Estimated by a model fitted to DFT

{"formula": "GeAsSe (001) (Pnna) with a TmN (100) (Fm-3m) overlayer", "xc": "ML-estimated r²SCAN+rVV10", "work of separation [J/m²]": 0.52}
{"formula": "CaF₂ (111) (Fm-3m) with a TmAu (111) (Pm-3m) overlayer", "xc": "ML-estimated r²SCAN+rVV10", "remark": "this method failed a lab check: work of separation", "work of separation [J/m²]": 0.83}